Approximate values: calculated results with some random noise added.

Within approximate hybrid DFT (HSE06), the binding energy (positive if they attract) (between neutral defects) for Bi on Si's site next to Pt on Si's site in diamond cubic Si (Fd-3m) comes to 0.90 eV.
Our approximate hybrid DFT (HSE06) estimate of the binding energy (positive if they attract) (between neutral defects) for the Y-Ta pair (Y_Hf–Ta_Hf) in polar orthorhombic hafnium oxide (Pca21, orthorhombic) is 4.22 eV.
Turning to the vacancy-Ca pair (V_N–Ca_Al) in aluminum nitride (AlN), the approximate hybrid DFT (HSE06) binding energy (positive if they attract) (between neutral defects) amounts to 4.3 eV.
For Be on B's site next to C on B's site in BN (F-43m), the binding energy (positive if they attract) (between neutral defects) at the approximate hybrid DFT (HSE06) level of theory is 6.77 eV.
The binding energy (positive if they attract) (between neutral defects) obtained with approximate hybrid DFT (HSE06) for the O-Li pair (O_N–Li_Al) in aluminum nitride (AlN) is about 5.6 eV.
Modelling the H-Nb pair (H_i–Nb_Ti) in rutile titanium dioxide (remark: sensitive to the host's soft mode) with approximate hybrid DFT (HSE06), one finds that the binding energy (positive if they attract) (between neutral defects) is about 0.63 eV.
In the approximate hybrid DFT (HSE06) description of the vacancy-Sn pair (V_C–Sn_C) in cubic diamond (carbon), the binding energy (positive if they attract) (between neutral defects) is 9.66 eV.
With approximate hybrid DFT (HSE06), the binding energy (positive if they attract) (between neutral defects) for the C-B pair (C_As–B_Ga) in gallium arsenide (GaAs) is about -0.57 eV.
With exchange and correlation described by approximate hybrid DFT (HSE06), the binding energy (positive if they attract) (between neutral defects) for the Y-Sr pair (Y_Hf–Sr_Hf) in monoclinic hafnium oxide (remark: the host may rearrange around Sr_Hf–Y_Hf(0); the host may rearrange around Sr_Hf(0)) is 0.19 eV.
Our approximate hybrid DFT (HSE06) estimate of the binding energy (positive if they attract) (between neutral defects) for the vacancy-Mg pair (V_O–Mg_Hf) in monoclinic hafnium oxide is about 7.0 eV.
For the Si-Si pair (Si_Al–Si_Al) in rhombohedral perovskite lanthanum aluminate, we find the approximate hybrid DFT (HSE06) binding energy (positive if they attract) (between neutral defects) to be about -0.50 eV.
Checked the approximate hybrid DFT (HSE06) binding energy (positive if they attract) (between neutral defects) for interstitial F next to interstitial F in InGaZnO4 (P2/m, an ordered alloy) (remark: F_i can rearrange into a lower defect) and got about 2.20 eV.
For the binding energy (positive if they attract) (between neutral defects) of the W-F pair (W_Mo–F_S) in 2H-molybdenum disulfide (P63/mmc, hexagonal), approximate hybrid DFT (HSE06) yields 0.00 eV.
